Machine-learning estimates, not calculations

Within estimated HSE06, an O vacancy complexed with interstitial Li (V_O–Liᵢ) in zircon (ZrSiO₄) is found to have a binding energy of the complex (isolated defects minus complex) for (V_O–Liᵢ)⁻ formed from V_O⁰ + Liᵢ⁻ of 1.72 eV.

Within ML-HSE06, a substitutional B impurity complexed with a substitutional Ga impurity (B_Si–Ga_Si) in Si is found to have a binding energy of the complex (isolated defects minus complex) for (B_Si–Ga_Si)⁻ formed from B_Si⁻ + Ga_Si⁻ + h⁺ of -0.02 eV.

Cl on C's site next to Sc on C's site in C in Fd-3m was studied in ML-HSE06, where its binding energy of the complex (isolated defects minus complex) for (Cl_C–Sc_C)⁻ formed from Cl_C⁰ + Sc_C⁻ equals 2.34 eV.

Within estimated HSE06, a Cd-on-Zr substitution complexed with a Na-on-Zr substitution (Cd_Zr–Na_Zr) in m-ZrO₂ (remark: shallow levels aren't counted) is found to have a trap level Et − Ev (+/-) of 0.7 eV.

Vacancy-mediated Zn diffusion on the Ti sublattice in rutile TiO₂ (net charge -4) was studied in surrogate HSE06, where its migration barrier equals 1.74 eV.

C on Ga's site next to interstitial Ga in wurtzite GaN in P63mc was studied in ML-estimated HSE06, where its binding energy of the complex (isolated defects minus complex) for (C_Ga–Gaᵢ)⁰ formed from C_Ga⁺ + Gaᵢ⁺ + 2 e⁻ equals 4.29 eV.

A Zr-on-Si substitution complexed with interstitial Li (Zr_Si–Liᵢ) in β-Si₃N₄ was studied in estimated HSE06, where its binding energy of the complex (isolated defects minus complex) for (Zr_Si–Liᵢ)⁰ formed from Zr_Si⁻ + Liᵢ⁺ equals 1.11 eV.

Within ML-HSE06, a C-on-O substitution complexed with a Te-on-O substitution (C_O–Te_O) in ferroelectric orthorhombic HfO₂ is found to have a binding energy of the complex (isolated defects minus complex) for neutral pair from neutral constituents of 1.9 eV.

Within estimated HSE06, Cd on Hf's site next to W on Hf's site in HfZrO4 in Pc (an ordered alloy) is found to have a binding energy of the complex (isolated defects minus complex) for (Cd_Hf–W_Hf)²⁻ formed from Cd_Hf²⁻ + W_Hf⁰ of 0.13 eV.

Within surrogate HSE06, B on Ga's site next to Lu on Ga's site in beta-Ga2O3 in C2/m is found to have a binding energy of the complex (isolated defects minus complex) for neutral pair from neutral constituents of 0.29 eV.

Vacancy-mediated I diffusion on the O sublattice in MgO (triply positive) was studied in surrogate r2SCAN, where its migration barrier equals 2.92 eV.

A Ga-on-Al substitution complexed with a N-on-O substitution (Ga_Al–N_O) in α-Al₂O₃ was studied in ML-HSE06 (remark: shallow levels aren't counted), where its trap level Et − Ev (+/0) equals 1.34 eV.

A F-on-S substitution complexed with an In-on-Mo substitution (F_S–In_Mo) in 2H-MoS₂ was studied in surrogate HSE06, where its binding energy of the complex (isolated defects minus complex) for (F_S–In_Mo)⁻ formed from F_S⁺ + In_Mo²⁻ equals 1.68 eV.

Within ML-HSE06, a S-on-O substitution complexed with a Sn-on-Si substitution (S_O–Sn_Si) in sinoite (Si₂N₂O) is found to have a binding energy of the complex (isolated defects minus complex) for (S_O–Sn_Si)³⁺ formed from S_O²⁺ + Sn_Si⁰ + h⁺ of 1.56 eV.

A Ge-on-Si substitution complexed with a Zn-on-Si substitution (Ge_Si–Zn_Si) in zinc-blende SiC was studied in estimated HSE06 (remark: shallow levels aren't counted), where its trap level Et − Ev (-/2-) equals 1.14 eV.

An As-on-N substitution complexed with a Li-on-B substitution (As_N–Li_B) in h-BN was studied in ML-estimated HSE06 (remark: shallow levels aren't counted), where its trap level Et − Ev (-/2-) equals 4.49 eV.